ML-r²SCAN with HSE06's shift gives a-Ta$_{29}$As$_{57}$Sb$_{14}$ (remark: a learned potential made the glass; this method failed a lab check) an estimated Tauc gap of 1.7 eV.
ML-r²SCAN and r²SCAN+rVV10 predicts that AgAuSe$_4$SnSr [C2, #5] has a total (electronic + ionic) dielectric constant of 15.
ML-r2SCAN gives Pt$_3$Zn on top of 6H-SiC(000$\bar{1}$) an interfacial energy of 0.0 J/m^2.
ML-r²SCAN+rVV10 predicts that P-62m Pd2Si(11-21) on P63/mmc MoTe2(0001) (remark: this method failed a lab check) has a work of separation (WoS) of 0.8 J/m^2.
ML-r2SCAN gives B$_4$Sc$_3$Tl$_2$ [R$\bar{3}$m, #166] an estimated electronic band gap of 0.0 eV.
ML-r²SCAN+rVV10 with HSE06 band edges gives the CoF$_2$(100)/TiO$_2$(112) [I4$_1$/amd] heterojunction a hole barrier from CoF$_2$ into TiO$_2$ of 0.6 eV.
ML-r2SCAN predicts that the (11$\bar{2}$0) surface plane of B$_{18}$CaW$_5$ [P3m1, #156] has a r²SCAN adsorption energy of O of -2.1 eV.
ML-r²SCAN+rVV10 predicts that RbTlBr2 [P4/mmm] has an effective mass of holes of 0.4 m_0.
ML-r²SCAN+rVV10 predicts that a two-layer WSe$_2$ slab (remark: this method failed a lab check) has a reversible work of separation per unit interface area of 0.35 J/m^2.
ML-r²SCAN with HSE06 band edges predicts that v$_{\mathrm{Al}}$ in AgAl$_3$P$_2$Se$_2$ [P$\bar{4}$m2, #115] (at the defect's most favorable μ limit) (remark: further charges may be stable) has a formation energy with the Fermi level at midgap of 2.8 eV.
ML-r²SCAN+rVV10 predicts that amorphous Si62Zr17Al12Ca9 oxynitride with 39% N (remark: a learned potential made the glass) has a Young's modulus of elasticity of 130 GPa.
ML-r²SCAN+rVV10 gives monolayer Sb2Te3 on Hf(0001) a work of adhesion W$_{adh}$ for rigid separation of 3.6 J/m^2.
ML-r2SCAN predicts that NaO$_4$VZn [P1, #1] has an estimated electronic band gap of 3.7 eV.
ML-HSE06 predicts that a-Al$_{13}$As$_{51}$Se$_{14}$S$_{22}$ (remark: a learned potential made the glass) has an estimated gap without tail states of 2.1 eV.
ML-r²SCAN+rVV10 gives Ir(001) deposited on C-terminated Ti$_3$AlC(111) (antiperovskite type) (remark: this method failed a lab check) an interfacial cleavage energy of 5.9 J/m^2.
ML-r2SCAN predicts that Ag$_2$F$_{14}$PdTi$_2$ [C2/m, #12] (remark: without LO-TO splitting) has a maximum zone-center phonon frequency (no LO-TO splitting) of 666 1/cm.
ML-r²SCAN+rVV10 with HSE06 band edges predicts that the Mg$_3$Sb$_2$(0001)/GaP(110) heterojunction has a hole barrier from Mg$_3$Sb$_2$ into GaP of 0.7 eV.
ML-r2SCAN predicts that Te solute in Ru at 700 K has a ΔG$_{seg}$ (bulk → GB) of -1.0 eV.
ML-r²SCAN+rVV10 predicts that C6H8MnN8O4 [Pnnm] has a CBM effective mass of 10 m_0.
ML-r2SCAN predicts that a-Zr$_{67}$N$_{33}$ (ρ = 2.450 g/cm³) (remark: a learned potential made the glass) has a static relative permittivity of 18.
ML-r²SCAN with HSE06 band edges gives As$_{\mathrm{Ge}}$ in Ag$_2$GePbS$_4$ [P3$_1$21, #152] (remark: further charges may be stable) a transition level ε(+/0) measured from the VBM of 1.3 eV.
ML-r2SCAN predicts that FeAl on 4H-SiC(000-1) has an interfacial energy of 1.7 J/m^2.
ML-r²SCAN+rVV10 with HSE06 band edges gives ThRh$_3$(110)/hexagonal CdSe(10$\bar{1}$0) (remark: this method failed a lab check) an n-SBH of 0.0 eV.
ML-r2SCAN predicts that the Ta$_3$Y/a-ZrO$_2$ interface (remark: a learned potential made the glass; this method failed a lab check) has an EWF of 3.6 eV.
ML-r²SCAN+rVV10 with HSE06 band edges gives monolayer BiOBr on Pt(110) (remark: this method failed a lab check) an n-SBH of -0.2 eV.
ML-HSE06 gives amorphous Si97Ta3 oxynitride with 20% N (remark: a learned potential made the glass) an estimated bandgap with tail states of 4.2 eV.
ML-r²SCAN+rVV10 predicts that hexagonal Co(0001)/AgCu$_2$PS$_4$(010) (remark: this method failed a lab check) has a work of separation (WoS) of 1.7 J/m^2.
ML-r²SCAN with HSE06 band edges gives Mg on Ge's site in CuGePS [R3m] (remark: further charges may be stable) a transition level ε(+/0) measured from the VBM of 0.0 eV.
ML-r²SCAN+rVV10 predicts that Ba(110) on Sr-ended SrHfO3(101) (orthorhombic perovskite structure) (remark: this method failed a lab check) has an interfacial cleavage energy of 0.9 J/m^2.
ML-HSE06 + spin-orbit coupling gives an AlAs$_{1-x}$Sb$_x$ (x = 0.375)/In$_{0.5}$Al$_{0.4375}$Ga$_{0.0625}$As$_{0.5}$Sb$_{0.5}$ heterostructure on InP(001) (remark: this method failed a lab check) a hole barrier from AlAs$_{0.625}$Sb$_{0.375}$ into In$_{0.5}$Al$_{0.4375}$Ga$_{0.0625}$As$_{0.5}$Sb$_{0.5}$ of -0.5 eV.
ML-r2SCAN predicts that the Mn–Pt antisite pair in Mn$_3$Pt$_5$ [Cmmm, #65] (charge: 0) has a site-exchange energy for two neighboring atoms of 0.8 eV.
ML-r²SCAN+rVV10 with HSE06 band edges predicts that Pb(100)/CuBr(110) (remark: this method failed a lab check) has an n-SBH of 1.1 eV.